Estimated by a model fitted to DFT

Formula  Theory  Remark  Work of separation per unit area [J m-2]
LuPd(110) grown on copper indium diselenide (110)  surrogate r²SCAN+rVV10  this method failed a lab check: work of separation  1.83
CoPt(100) grown on calcium pyroniobate (110)  surrogate r²SCAN+rVV10  this method failed a lab check: work of separation  1.3
Pm(0001) grown on BeO$_{2}$H$_{2}$(001)  surrogate r²SCAN+rVV10  this method failed a lab check: work of separation  0.88
Fm-3m NbC(100) on R-3m Bi4Se3(0001)  surrogate r²SCAN+rVV10  -  0.71